Surrogate-model predictions

surrogate r2SCAN+rVV10 run on InP (110)/CuGaTe₂ (110) stack finished: work of separation = 1.32 J/m²
surrogate r2SCAN+rVV10 run on film of Ir (001) on Mo-ended Mo₃Si (110) (remark: this method has passed no lab check, and failed one on pairs that react) finished: work of separation = 5.93 J/m²
surrogate r2SCAN+rVV10 run on InP (110)/InS (010) stack finished: work of separation = 1 J/m²
surrogate r2SCAN+rVV10 run on Co₂Si (001)/ZrTe₃ (001) stack finished: work of separation = 1.37 J/m²
surrogate r2SCAN+rVV10 run on P213 CoSi(111) on R-3m Pt2Te3(0001) finished: work of separation = 1.66 J/m²
surrogate r2SCAN+rVV10 run on MnIr (112)/W₂C (010) stack finished: work of separation = 4.57 J/m²
surrogate r2SCAN+rVV10 run on Ti₂AlN (0001)/BaNb₇O₉ (001) stack finished: work of separation = 2.39 J/m²
surrogate r2SCAN+rVV10 run on Pm-3m ScRh3(110) on Pnma Cr3C2(001) finished: work of separation = 4.99 J/m²
surrogate r2SCAN+rVV10 run on R-3m Sb(0001) on I4/mmm MoSi2(001) finished: work of separation = 0.97 J/m²
surrogate r2SCAN+rVV10 run on Zr (101̄0)/TiO₂ (101) (I4₁/amd) stack (remark: this method failed a lab check: work of separation) finished: work of separation = 2.93 J/m²
surrogate r2SCAN+rVV10 run on YSi (010)/Mg (101̄0) stack finished: work of separation = 1.38 J/m²
surrogate r2SCAN+rVV10 run on P41212 SiO2(100) on F-43m GaSb(110) finished: work of separation = 1.58 J/m²